Output of a DFT surrogate for materials that may not exist.

formula, symmetry, system, theory, ionization energy [eV]
CsPa3O8, R-3m, (10-14) surface, ML-r2SCAN+rVV10, 5.8
ordered GaAs0.75P0.25(102) slab, I-42m, -, ML-r2SCAN, 5.3
TcAlGe, C2/c, (110) surface, ML-r2SCAN, 4.6
ThSiO4(110) slab, I4_1/a, -, ML-r2SCAN, 6.8
CaCl2F4(010) slab, Fddd, -, ML-r2SCAN, 7.8
BiInGeO5, C2/c, (33-1) surface, ML-r2SCAN, 6.6
CaZnTeS(0001) slab, P3m1, -, ML-r2SCAN+rVV10, 5.8
NaBiCl4(112) slab, P2_1/c, -, ML-r2SCAN, 7.5
RuZnGaO2(SO4), Cc, (010) facet, ML-r2SCAN, 5.4
YScGa6S12(10-11) slab, P-3m1, -, ML-r2SCAN, 6.2
Cs2HgO2(110) slab, I4/mmm, -, ML-r2SCAN+rVV10, 3.8
BaMn3S4, R-3m, (01-15) surface, ML-r2SCAN, 4.1
CaSc4O7(010) slab, Pmn2_1, -, ML-r2SCAN, 6.1
Gd2O2S(10-12) slab, P-3m1, -, ML-r2SCAN, 5.2
Rb5ReO6(010) slab, C2/m, -, ML-r2SCAN+rVV10, 3.0
CdBe3S4(11-20) slab, R3m, -, ML-r2SCAN, 6.0
ZnBe3Te4(102) slab, C2, -, ML-r2SCAN, 5.5
Tl2Se(0001) slab, P6_3/mmc, -, ML-r2SCAN+rVV10, 3.9
Rb3AgO(10-10) slab, P6_3/mmc, -, ML-r2SCAN, 2.7
NaBa2(SO4)(SeO4)(OH), P3_121, (10-12) facet, ML-r2SCAN, 6.1
ordered SnTe0.4Se1.6(100) slab, I-4, -, ML-r2SCAN, 5.7
Bi4OsAu7O12, P21/m, (001) surface, ML-r2SCAN+U+rVV10, 4.9
Y3Ca2NbN6(10-1) slab, C2/m, -, ML-r2SCAN, 3.4
ZnGa2O4(001) slab, Pnma, -, ML-r2SCAN, 6.8